Surrogate-model predictions

surrogate HSE06 gives a complex of a substitutional N impurity at the O site and Co in an interstitial position in beta-gallium oxide in C2/m, no. 12 (remark: shallow levels aren't counted) a (4+/3+) thermodynamic transition level above the valence band edge of 0.51 eV.
surrogate HSE06 gives a complex of a substitutional K impurity at the Mo site and a substitutional P impurity at the S site in molybdenite (molybdenum disulfide) in P6₃/mmc, no. 194 an E_bind for K_{Mo}⁰ + P_{S}⁻ ⇌ (K_{Mo}–P_{S})⁻ (> 0 is attractive) of 0.81 eV.